## (1 1 2)-oriented monoclinic Mg8PdAg2 surface (space group C2/m, no. 12)
ML-RPBE results
RPBE adsorption energy of H: -0.12 eV

## orthorhombic Mg8ZnHg3Te12 (space group Pnma, no. 62)
ML-r²SCAN results
remark: without LO-TO splitting
ω_max(Γ): 293 1/cm

## cubic Au3NbTe4 (space group P-43m, no. 215), W(Nb) defect
ML-HSE06 results
remark: further charges may be stable
(1+/0) defect level above the top of the valence band: 0.92 eV

## (10-12)-oriented trigonal Ta5Se8 surface (space group P-3m1, no. 164)
ML-GGA-PBEsol results
surface energy: 0.75 J m-2

## cubic Cs2NaSbBr6 (space group Fm-3m, no. 225)
ML-r²SCAN+rVV10 results
effective mass of a hole (m*_h): 1.75 m₀

## amorphous SiO2/HfO2 interface modified by an oxide layer of 75 at.% Ba and 25 at.% Be on a cation basis
ML-r²SCAN results
remark: a learned potential made the glass; this method failed a lab check; the HfO2 is largely crystalline
V_th shift: -1.161 V

## rhombohedral YMg3AlTc3O12 (space group R-3, no. 148)
ML-r²SCAN+U results
shear modulus of elasticity: 94 GPa

## ZnAl2Te4 (100) on CaSe (100)
ML-r²SCAN+rVV10 with HSE06 band edges results
barrier height for holes going from ZnAl2Te4 to CaSe: -1.21 eV

## tetragonal MnSe (space group P42/mbc, no. 135), I(Se) defect
ML-r²SCAN with HSE06 band edges results
remark: further charges may be stable
(1+/0) defect level above the top of the valence band: 2.28 eV

## monoclinic Sn3TeAs2S8 (space group P2/m, no. 10)
ML-r²SCAN results
conduction-band effective mass: 0.35 m₀

## hexagonal AlTi4N3 (space group P63/mmc, no. 194)
ML-r²SCAN results
predicted band gap: 0.00 eV

## orthorhombic Fr3AlF6 (space group Imm2, no. 44)
ML-r²SCAN results
bulk modulus: 28.6 GPa

## Pb3Ir on amorphous Al2O3
ML-r²SCAN results
remark: a learned potential made the glass
W_sep (unrelaxed): 0.24 J m-2

## CdGa2Si12Sn4Pd5 (space group Pm)
ML-r²SCAN results
plasma frequency ω_p: 3.17 eV

## a-SnO2-GeO2-In2O3 (molar ratio 76.3:20.6:3.1)
ML-r²SCAN+rVV10 results
remark: a learned potential made the glass
ΔE_form: -1.72 eV atom⁻¹

## orthorhombic Cs2MnS2 (space group Ibam, no. 72)
ML-r²SCAN+rVV10 results
effective mass of a hole (m*_h): 7.3 m₀

## monoclinic PtGeO4 (space group C2/m, no. 12), O(i) defect
ML-DD-RSH-CAM results
remark: further charges may be stable
(1+/0) defect level above the top of the valence band: 1.57 eV

## 1L-MoSi2N4 on a Ta (110) electrode
ML-r²SCAN+rVV10 with HSE06 band edges results
remark: this method failed a lab check
electron barrier height: 0.61 eV

## rhombohedral Ga3O3(PO4) (space group R3m, no. 160), Sb(Ga) defect, in the growth regime where the defect forms most readily
ML-r²SCAN with HSE06 band edges results
remark: further charges may be stable
formation energy (E_F = E_g/2): 0.97 eV

## triclinic ZnGa2Se2S2 (space group P1, no. 1), Vac(Zn) defect
ML-DD-RSH-CAM results
remark: further charges may be stable
(0/1−) defect level above the top of the valence band: 1.09 eV

## orthorhombic BiTaO4 (space group Pbcn, no. 60)
ML-r²SCAN results
heat of formation: -2.39 eV atom⁻¹

## a-Ta2O5-SiO2 (molar ratio 38.9:61.1)
an ML model of a learned potential results
mass density: 4.76 g/cc

## amorphous La50Al37Si13 oxide
ML-r²SCAN results
remark: a learned potential made the glass
energy of formation per atom: -3.42 eV atom⁻¹

## AlP (110)/Te3SeO8 (001)
ML-r²SCAN+rVV10 results
remark: this method failed a lab check
work of separation per unit area: 0.59 J m-2